Surrogate-model predictions

polar orthorhombic HfO2, single Ba atom replacing Hf next to the P-on-O substitution by ML-predicted HSE06 => binding energy of the complex formed via Ba_Hf(-2) + P_O(+1) → Ba_Hf–P_O(-1) 1.25 eV
4H-SiC (space group P63mc), Cd_C-Sn_C pair by estimated HSE06 (remark: shallow levels aren't counted) => CBM-referenced depth of ε(+1/0) 2.31 eV